CaAu5/SiGe(110) interface by ML-r²SCAN -> interfacial energy γ 0.34 J/m²
tetragonal Mn4ZnS5 (I-4m2) by ML-r²SCAN and r²SCAN+rVV10 -> high-frequency relative permittivity 5.43
monoclinic NiO2 (C2) by ML-r²SCAN, quasi-harmonic to first order -> r2SCAN-calculated average linear thermal expansivity at T = 300 K 6.3 10⁻⁶/K
AuHfGa2 (P4/mmm), (111) surface by ML-GGA-PBEsol -> work function 4.40 eV
amorphous Bi0.55Ta0.26Ge0.16Al0.03Ox by ML-r²SCAN (remark: a learned potential made the glass) -> static dielectric constant ε_0 22.7
Fd-3m Ge(100)/R3c Ag3AsS3(11-20) interface by ML-r²SCAN+rVV10 with HSE06 band edges -> hole barrier from Ge into Ag3AsS3 0.80 eV
SrMg8Cd7Te4Se12 (P1) by ML-HSEsol -> E_f -1.07 eV/atom
cubic Ti3Sb2Ru3Au (F-43m) by ML-r²SCAN -> shear modulus of elasticity 50 GPa
orthorhombic In4Pd5Fe (110) surface (Cmmm) by ML-r²SCAN -> work function 4.46 eV
Al0.1875Ga0.8125P0.5625Sb0.4375/InxAl1−xAs (x = 0.625) heterostructure grown on InP(001) by ML-HSE06 with spin–orbit coupling (remark: this method failed a lab check) -> electron barrier from Al0.1875Ga0.8125P0.5625Sb0.4375 into In0.625Al0.375As -0.35 eV
Ra2MgCaO4 (P4/mmm) by ML-r²SCAN -> electron band mass 0.49 m₀
CuAu(101) on HfSiO4(101) (zircon structure) by ML-r²SCAN+rVV10 (remark: this method failed a lab check) -> work of separation 1.01 J/m²
monoclinic InLiSi2Se6 (20-1) surface (Cc) by ML-r²SCAN -> γ_surf 0.26 J/m²
tetragonal AlAgLi2As2 (I-42d) by ML-r²SCAN+rVV10 -> electron band mass 0.149 m₀
Pnma LaCrO3(100) on Pna21 CdP2(100) by ML-r²SCAN+rVV10 (remark: this method failed a lab check) -> work of separation 0.96 J/m²
AcBr3 (P63/m), interstitial Br, in the growth that favours it most by ML-r²SCAN+rVV10 with HSE06 band edges (remark: further charges may be stable) -> formation energy (E_F = E_g/2) 2.61 eV
amorphous silicon tantalum oxynitride (Si0.71Ta0.29O1.355N0.527) by ML-r²SCAN (remark: a learned potential made the glass) -> formation energy per atom -2.29 eV/atom
Tb5S7 (C2/m) by ML-r²SCAN -> bulk modulus K 84 GPa
monoclinic Ir2Mg2Si3 (C2/m) by ML-r²SCAN -> shear modulus of elasticity 70 GPa
Fm-3m K2SnCl6(110) on Pm-3m KHgF3(110) by ML-r²SCAN+rVV10 (remark: this method failed a lab check) -> work of separation 0.47 J/m²
rhombohedral HgSr2O3 (01-12) surface (R-3), from the bulk band edges by ML-r²SCAN+U -> ionization energy 4.35 eV
Zr5Si3 on ZnO(10-10) by ML-r²SCAN with HSE06 band edges (remark: this method failed a lab check) -> n-type Schottky barrier height -0.20 eV
monoclinic C8H12CdN10O2 (Cc) by ML-r²SCAN+rVV10 -> valence-band hole effective mass 14.4 m₀
amorphous Te0.31Ge0.27S0.26Se0.16 by ML-r²SCAN (remark: a learned potential made the glass) -> static dielectric constant ε_0 11.8